# Predictions of a model fitted to DFT for materials that may not exist

We ran ML-r2SCAN and r2SCAN+rVV10 on W2SeS3 (space group Pm) and found that its electronic permittivity is 11.
When monoclinic NaS₂Sb (space group P2₁/c) is calculated with ML-r²SCAN, the electronic permittivity by r2SCAN is 6.8.
When rhombohedral SrLa₂O₄ (strontium lanthanum oxide) (space group R3c) is calculated with ML-HSE06, the electronic permittivity is 3.9.
We ran ML-r2SCAN and r2SCAN+rVV10 on orthorhombic S₂SeZn₃ (space group Fdd2) and found that its electronic permittivity is 5.8.